Calculated results with some random noise added

Crystal, Space group, Case, Theory, Remark, Result
diamond (C), -, B_C substitution next to an O atom occupying a C site, approximate HSE06, -, binding energy of the complex formed via B_C(-1) + O_C(-1) → B_C–O_C(-2) 0.95 eV
zinc-blende GaAs, -, S at an As site paired with interstitial H, approximate HSE06, -, binding energy of the neutral pair 1.39 eV
wurtzite AlN, P63mc, C at a N site next to substitutional Ca on the Al sublattice, approximate HSE06, -, binding energy at E_F = mid-gap -0.04 eV
rutile GeO2, -, As_Ge-Sb_Ge complex, approximate HSE06, -, binding energy for E_F pinned at mid-gap -0.39 eV
α-GaN, -, B_Ga-Be_Ga pair, approximate HSE06, -, binding energy (positive if they attract) (B_Ga(0) + Be_Ga(-1) → B_Ga–Be_Ga(-1)) 0.25 eV
4H-SiC, -, nearest-neighbor pair of a missing C atom and P replacing a Si atom, approximate HSE06, -, binding energy of the pair in charge state +3 -1.57 eV
β-Ga2O3, -, complex of the N-on-O substitution and substitutional Fe on the Ga site at nearest-neighbour separation, approximate HSE06, -, binding energy for Fe_Ga(0) + N_O(0) → Fe_Ga–N_O(0) -0.01 eV
bixbyite Y2O3, -, O atom at an interstitial site beside interstitial H, approximate HSE06, -, fixed-charge binding energy (q = +1) 0.13 eV
InGaZnO4, P2/m, "Al_Ga-Si_Ga pair, an ordered alloy", approximate HSE06, -, pair binding energy for a Fermi level at the valence band's top 0.36 eV
monoclinic ZrO2, -, nearest-neighbour pair of Si on the Zr sublattice and Ta substituting for Zr, approximate HSE06, -, binding energy when E_F lies at mid-gap 0.78 eV
diamond cubic Si, Fd-3m, 1NN complex of Al on the Si sublattice with the F_i defect, approximate HSE06, -, E_B (neutral) 1.94 eV
CuAu-type InGaAs2, -, "Be_Ga-V_As pair, an ordered alloy", approximate HSE06, -, "binding energy, neutral complex from neutral partners 0.8 eV"
monoclinic HfO2, P21/c, first-neighbour pair formed by N substituting for O and Ti occupying one Hf site, approximate HSE06, -, binding energy (positive if they attract) (N_O(-1) + Ti_Hf(-2) → N_O–Ti_Hf(-3)) -0.48 eV
hafnon (HfSiO4), -, single Ti atom replacing Hf immediately neighbouring the N-on-O substitution, approximate HSE06, -, fixed-charge binding energy (q = +3) 1.48 eV
HfZrO4, Pc, "nearest-neighbour pair of substitutional W on the Hf site and the Al_Hf substitutional defect, an ordered alloy", approximate HSE06, some electrons of Al_Hf–W_Hf(-5) may be the host's own; Al_Hf–W_Hf(-5) may not be converged; some electrons of W_Hf(-6) may be the host's own; W_Hf(-6) may not be converged; the host may rearrange around W_Hf(-6), binding energy evaluated at the conduction band's bottom 0.07 eV
wurtzite ZnO, P63mc, substitutional Mg on the Zn site next to a vacancy left by a missing Zn atom, approximate HSE06, -, binding energy of the -2 complex 0.32 eV
zinc-blende AlAs, -, Be at a site normally held by Al immediately neighbouring a vacant Al site, approximate HSE06, the host may rearrange around Be_Al–v_Al(0); Be_Al–v_Al can rearrange into a lower defect; v_Al(+1) can rearrange into a lower defect; v_Al can rearrange into a lower defect, binding energy at E_F = the valence band's top 0.9 eV
zinc-blende BAs, -, As on B's site next to a vacancy of B, approximate HSE06, -, binding energy at E_F = the conduction band's bottom 1.56 eV
β-Si3N4, -, O_N-Si_N pair, approximate HSE06, -, binding energy (positive if they attract) (Fermi level at the valence band's top) -1.14 eV
wurtzite BeO, -, single F atom replacing O and substitutional B on the Be site side by side, approximate HSE06, B_Be–F_O can rearrange into a lower defect, reaction energy gain for B_Be(+1) + F_O(+1) → B_Be–F_O(+2) -0.77 eV
rutile SnO2, -, F on O's site next to Zn on Sn's site, approximate HSE06, -, binding energy associated with F_O(+1) + Zn_Sn(-1) → F_O–Zn_Sn(0) 1.3 eV
zinc-blende SiGe, F-43m, "B_Si-P_Ge pair, an ordered alloy", approximate HSE06, B_Si–P_Ge(0) can rearrange into a lower defect; B_Si(-1) can rearrange into a lower defect, binding energy of the neutral pair 1.35 eV
germanium, -, Si_Ge-Li_i complex, approximate HSE06, -, binding energy (positive if they attract) (Fermi level at the conduction band's bottom) 0.34 eV
bulk 2H-MoS2, -, Re_Mo substitutional defect with the S vacancy as its nearest neighbour, approximate HSE06, the donor level of Re_Mo is probably too deep, binding energy of the -1 complex 0.75 eV
zinc-blende CdTe, -, substitutional Ag on the Cd sublattice paired with substitutional Ga on the Cd sublattice, approximate HSE06, -, neutral-state association energy 1.69 eV